Machine-learning estimates, not calculations

wurtzite AlN (space group P63mc), As on N's site next to Be on Al's site / surrogate HSE06 (remark: shallow levels aren't counted) / transition level above valence band (+2/+1): 0.98 eV
m-HfO<sub>2</sub>, Se<sub>O</sub>-Zr<sub>Hf</sub> / surrogate HSE06 (remark: shallow levels aren't counted) / transition level above valence band (0/-1): 5.34 eV
Si2N2O (space group Cmc21), interstitial Co next to interstitial vanadium (V, which isn't a vacancy) / surrogate HSE06 (remark: shallow levels aren't counted) / transition level above valence band (0/-1): 5.56 eV
zinc-blende Si<sub>0.5</sub>Ge<sub>0.5</sub> (space group F-43m), In<sub>Si</sub>-N<sub>Ge</sub>, long-range-ordered alloy / surrogate HSE06 (remark: shallow levels aren't counted) / transition level above valence band (0/-1): 0.86 eV
diamond cubic Si (space group Fd-3m), Ag on Si's site next to Au on Si's site / estimated HSE06 (remark: shallow levels aren't counted) / transition level above valence band (0/-1): 0.69 eV
MgO, As<sub>O</sub>-Ge<sub>Mg</sub> / ML-HSE06 (remark: shallow levels aren't counted) / transition level above valence band (-1/-2): 6.44 eV
2H-MoS<sub>2</sub>, Mn<sub>Mo</sub>-Ta<sub>Mo</sub> / ML-predicted HSE06 (remark: shallow levels aren't counted) / transition level above valence band (-1/-2): 1.36 eV
rutile SnO2 (space group P42/mnm), Si on O's site next to Ti on Sn's site / ML-predicted HSE06 (remark: shallow levels aren't counted) / transition level above valence band (+6/+4): 1.21 eV
rutile (TiO<sub>2</sub>), Li<sub>Ti</sub>-O<sub>i</sub> / ML-estimated HSE06 (remark: shallow levels aren't counted) / transition level above valence band (+1/0): 0.63 eV
rhombohedral LaAlO<sub>3</sub> (space group R-3c), Ca<sub>Al</sub>-Hf<sub>Al</sub> / ML-HSE06 (remark: shallow levels aren't counted) / transition level above valence band (+2/+1): 0.37 eV
monoclinic ZrO<sub>2</sub>, Ag<sub>Zr</sub>-Ti<sub>Zr</sub> / ML-HSE06 (remark: shallow levels aren't counted) / transition level above valence band (-2/-3): 1.93 eV
HfSiO<sub>4</sub> (space group I4<sub>1</sub>/amd), Al<sub>Si</sub>-Zn<sub>Hf</sub> / ML-HSE06 (remark: shallow levels aren't counted) / transition level above valence band (-1/-2): 1.53 eV
wurtzite BeO, Be<sub>i</sub>-Ni<sub>i</sub> / estimated HSE06 (remark: shallow levels aren't counted) / transition level above valence band (+4/+3): 1.81 eV
GaN, Sc<sub>Ga</sub>-Cl<sub>i</sub> / ML-estimated HSE06 (remark: shallow levels aren't counted) / transition level above valence band (+1/0): 2.29 eV
β-Ga2O3 (space group C2/m), vacancy of Ga next to interstitial O / ML-estimated HSE06 (remark: shallow levels aren't counted) / transition level above valence band (-2/-3): 2.91 eV
α-Al<sub>2</sub>O<sub>3</sub> (space group R-3c), Be<sub>Al</sub>-H<sub>i</sub> / ML-predicted HSE06 (remark: shallow levels aren't counted) / transition level above valence band (0/-2): 6.25 eV
zinc-blende InP (space group F-43m), interstitial Mn next to interstitial Ni / ML-HSE06 (remark: shallow levels aren't counted) / transition level above valence band (+2/+1): 0.45 eV
4H-SiC, Cl<sub>Si</sub>-P<sub>Si</sub> / ML-predicted HSE06 (remark: shallow levels aren't counted) / transition level above valence band (+2/+1): 1.73 eV
GaAs, As<sub>Ga</sub>-Fe<sub>i</sub> / ML-HSE06 (remark: shallow levels aren't counted) / transition level above valence band (+2/+1): 0.46 eV
beta-Si3N4 (space group P63/m), Ca on Si's site next to P on N's site / surrogate HSE06 (remark: shallow levels aren't counted) / transition level above valence band (-1/-2): 3 eV
α-quartz SiO<sub>2</sub> (space group P3<sub>2</sub>21), P<sub>Si</sub>-Sb<sub>Si</sub> / ML-HSE06 (remark: shallow levels aren't counted) / transition level above valence band (+2/0): 3.35 eV
CdTe, Nb<sub>Cd</sub>-H<sub>i</sub> / ML-HSE06 (remark: shallow levels aren't counted) / transition level above valence band (+2/0): 0.92 eV
zircon (ZrSiO<sub>4</sub>), Cu<sub>Si</sub>-Ga<sub>Zr</sub> / ML-predicted HSE06 (remark: shallow levels aren't counted) / transition level above valence band (0/-1): 1.01 eV
zinc-blende AlAs (space group F-43m), C on Al's site next to Zn on Al's site / surrogate HSE06 (remark: shallow levels aren't counted) / transition level above valence band (0/-2): 1.98 eV
hexagonal La<sub>2</sub>O<sub>3</sub> (space group P-3m1), Ga<sub>La</sub>-Mo<sub>La</sub> / ML-estimated HSE06 (remark: shallow levels aren't counted) / transition level above valence band (-4/-5): 5.12 eV
InGaZnO<sub>4</sub> (space group P2/m), O<sub>Ga</sub>-Zn<sub>Ga</sub>, long-range-ordered alloy / ML-estimated HSE06 (remark: shallow levels aren't counted) / transition level above valence band (0/-1): 2.56 eV
zinc-blende ZnS (space group F-43m), Nb on Zn's site next to interstitial Ni / ML-estimated HSE06 (remark: shallow levels aren't counted) / transition level above valence band (0/-1): 2.98 eV
rutile GeO<sub>2</sub> (space group P4<sub>2</sub>/mnm), V<sub>Ge</sub>-Li<sub>i</sub> / ML-predicted HSE06 (remark: shallow levels aren't counted) / transition level above valence band (0/-2): 1.27 eV
ordered Hf<sub>0.5</sub>Zr<sub>0.5</sub>O<sub>2</sub> (space group Pc), P<sub>Zr</sub>-Ta<sub>Hf</sub>, long-range-ordered alloy / estimated HSE06 (remark: shallow levels aren't counted) / transition level above valence band (+2/0): 4.22 eV
cubic In<sub>2</sub>O<sub>3</sub>, C<sub>O</sub>-Fe<sub>In</sub> / ML-HSE06 (remark: shallow levels aren't counted) / transition level above valence band (+5/+3): 1.69 eV
ZnSe, C<sub>Zn</sub>-N<sub>Se</sub> / estimated HSE06 (remark: shallow levels aren't counted) / transition level above valence band (+1/-1): 1.72 eV
C (space group Fd-3m), V<sub>C</sub>-Fe<sub>i</sub> / ML-estimated HSE06 (remark: shallow levels aren't counted) / transition level above valence band (-1/-2): 4.71 eV